At the ML-r²SCAN shifted to the HSE06 gap level, Ag2Li2CeO4 (C2/m) shows an ideal solar cell efficiency for a 0.5 μm thick absorber with direct absorption only of 2 %.
According to ML-DFT (r2SCAN), BaAu6Sn (P4/mmm) has a net spin moment of 0.00 μB per atom.
According to ML-r²SCAN+rVV10, Ca2CoV (R3m) has a maximum Drude plasma frequency of 3.1 eV.
At the ML-r²SCAN+rVV10 level, C16H16N2O4Zn (P2/c) shows a hole density-of-states effective mass of 8 m₀.
At the ML-DFT (r2SCAN) level, Sr2H3Br (P-3m1) (evaluated at temperature T = 300 K) shows a constant-volume volumetric heat capacity ρc_v of 1.5 MJ/(m³ K).
At the ML-r²SCAN+rVV10 shifted to the HSE06 gap level, Rb2CoNi2S4 (Fmmm) shows a Δn at 589 nm of 0.5.
At the ML-r²SCAN+rVV10 level, Al(111) on YF3(001) (β-YF3 structure) (remark: this method failed a lab check) shows a work of adhesion (capped at twice the metal surface energy) of 0.5 J/m^2.
At the ML-r²SCAN+rVV10 shifted to the HSE06 gap level, KRbLi2Se2 (Pnma) shows an ideal solar cell efficiency for a 0.5 μm thick absorber with direct absorption only of 1 %.